Surrogate-model predictions

| compound | space group | case | method | result |
|---|---|---|---|---|
| rutile SnO2 | - | Fe_Sn-Nb_Sn complex | ML-estimated HSE06 | neutral-state association energy 0.23 eV |
| HfZrO4 | Pc | nearest-neighbor pair of substitutional W on the Hf sublattice and Ta on the Hf site, an ordered alloy | ML-predicted HSE06 | complex binding energy for total charge -1 0.31 eV |
| monoclinic HfO2 | - | first-neighbour pair formed by a single As atom replacing O and Sc occupying one Hf site | surrogate HSE06 | energy gain upon As_O(+7) + Sc_Hf(-1) → As_O–Sc_Hf(+6) 2.25 eV |
| zinc-blende SiGe | F-43m | complex of palladium in place of one germanium atom and a Pd_Ge substitution, an ordered alloy | ML-estimated HSE06 | reaction energy gain for Pd_Ge(-1) + Pd_Ge(-1) → Pd_Ge–Pd_Ge(-2) 0.3 eV |
| beta-Si3N4 | - | Cd substituting for Si adjacent to Ge substituting for Si | ML-estimated HSE06 | binding energy (positive if they attract) (between neutral defects) 0.07 eV |
| 4H-SiC | - | pair made of a Bi dopant on a C site and a vanadium interstitial | estimated HSE06 | binding energy ((Bi(C)–vanadium(i))[0] formed from Bi(C)[0] + vanadium(i)[0], > 0 is attractive) 1.35 eV |
| α-quartz SiO2 | - | F-on-O substitution next to one O atom in an interstitial position | ML-predicted HSE06 | complex binding energy for total charge +1 0.71 eV |
| rock-salt MgO | - | C substituting for O next to P occupying one Mg site | ML-HSE06 | binding energy (attraction positive) for C_O(0) + P_Mg(+3) → C_O–P_Mg(+3) 2.48 eV |
| InGaZnO4 | P2/m | substitutional Sr on the Zn site adjacent to one N atom in place of a host O atom, an ordered alloy | ML-estimated HSE06 | binding energy for all-neutral constituents -0.2 eV |
| 2H-MoS2 | P63/mmc | K at a site normally held by Mo and Ta occupying one Mo site on neighbouring sites | ML-estimated HSE06 | binding energy (positive if they attract) (K_Mo(+1) + Ta_Mo(-1) → K_Mo–Ta_Mo(0)) 0.67 eV |
| rhombohedral LaAlO3 | - | Ca_Al substitutional defect adjacent to the Ti-on-La substitution | estimated HSE06 | complex binding energy with E_F at mid-gap 0.76 eV |
| θ-Al2O3 | C2/m | Ga on Al's site next to interstitial N | ML-estimated HSE06 | charge-conserving binding energy for Ga_Al(0) + N_i(+2) → Ga_Al–N_i(+2) -0.01 eV |